Machine-learning estimates, not calculations

## 2H-WS$_{2}$, In-for-W substitution complexed with a Fe interstitial (In$_{\mathrm{W}}$–Fe$_{\mathrm{i}}$)
surrogate HSE results
remark: shallow levels aren't counted
(0/-) level's depth below the conduction band minimum: 0.59 eV

## InGaZnO$_{4}$ (#10), Hf-for-Zn substitution complexed with an O self-interstitial (Hf$_{\mathrm{Zn}}$–O$_{\mathrm{i}}$), compositionally ordered alloy
ML-HSE results
remark: shallow levels aren't counted
(2+/0) level's depth below the conduction band minimum: 1.2 eV

## CuAu-I ordered In$_{0.5}$Ga$_{0.5}$As, In-site vacancy complexed with a Cu interstitial (V$_{\mathrm{In}}$–Cu$_{\mathrm{i}}$), compositionally ordered alloy
ML-HSE results
remark: shallow levels aren't counted
(0/-) level's depth below the conduction band minimum: 0.51 eV

## α-Al$_{2}$O$_{3}$ (#167), Be-for-Al substitution complexed with an O self-interstitial (Be$_{\mathrm{Al}}$–O$_{\mathrm{i}}$)
surrogate HSE results
remark: shallow levels aren't counted
(2+/+) level's depth below the conduction band minimum: 7.61 eV

## wurtzite BeO (P63mc), Hf on Be's site next to Te on O's site
surrogate HSE results
remark: shallow levels aren't counted
(+/0) level's depth below the conduction band minimum: 3.28 eV

## HfSiO$_{4}$ (#141), C-for-Si substitution complexed with a Zn-for-Hf substitution (C$_{\mathrm{Si}}$–Zn$_{\mathrm{Hf}}$)
ML-HSE results
remark: shallow levels aren't counted
(+/0) level's depth below the conduction band minimum: 6.63 eV

## 4H-SiC, Pt-for-C substitution complexed with a Sb-for-C substitution (Pt$_{\mathrm{C}}$–Sb$_{\mathrm{C}}$)
surrogate HSE results
remark: shallow levels aren't counted
(2+/+) level's depth below the conduction band minimum: 1.97 eV

## cubic Y$_{2}$O$_{3}$, Ge-for-Y substitution complexed with a Na-for-Y substitution (Ge$_{\mathrm{Y}}$–Na$_{\mathrm{Y}}$)
ML-estimated HSE results
remark: shallow levels aren't counted
(+/0) level's depth below the conduction band minimum: 4.67 eV

## zinc-blende GaAs (F-43m), F on As's site next to Si on Ga's site
estimated HSE results
remark: shallow levels aren't counted
(-/3-) level's depth below the conduction band minimum: 0.01 eV

## alpha-SnO (P4/nmm), As on O's site next to N on O's site
ML-HSE results
remark: shallow levels aren't counted
(0/-) level's depth below the conduction band minimum: 0.28 eV

## tetragonal SrTiO$_{3}$, Al-for-Ti substitution complexed with a Be interstitial (Al$_{\mathrm{Ti}}$–Be$_{\mathrm{i}}$)
surrogate HSE results
remark: shallow levels aren't counted
(2+/+) level's depth below the conduction band minimum: 3.03 eV

## zinc-blende GaP (F-43m), Y on Ga's site next to Zr on Ga's site
estimated HSE results
remark: shallow levels aren't counted
(0/-) level's depth below the conduction band minimum: 0.09 eV